Estimated by a model fitted to DFT

## I-42d ZnSnP2(100) on Pnma K2SO4(001)
ML-predicted r2SCAN+rVV10 results
work of separation: 0.17 J/m²

## Y4C5 (010)/Bi2Ru2O7 (111)
ML-predicted r2SCAN+rVV10 results
work of separation: 3.81 J/m²

## ScSi (111)/RuO2 (110)
ML-predicted r2SCAN+rVV10 results
work of separation: 3.61 J/m²

## LaGa2 (10-12)/In (001)
ML-predicted r2SCAN+rVV10 results
work of separation: 1.77 J/m²

## 6H SiC (0001)A/MgO2H2 (0001)
ML-predicted r2SCAN+rVV10 results
work of separation: 0.49 J/m²

## cubic La (111)/CaAgAs (10-10)
ML-predicted r2SCAN+rVV10 results
remark: this method failed a lab check: work of separation
work of separation: 2.17 J/m²

## P-421c Pd4Se(100) on Pmc21 AlGaN2(100) [wurtzite (11-20)]
ML-predicted r2SCAN+rVV10 results
remark: this method failed a lab check: work of separation
work of separation: 2.56 J/m²

## TiSi2 (001) (Cmcm)/SrMoO4 (101)
ML-predicted r2SCAN+rVV10 results
remark: this method failed a lab check: work of separation
work of separation: 0.69 J/m²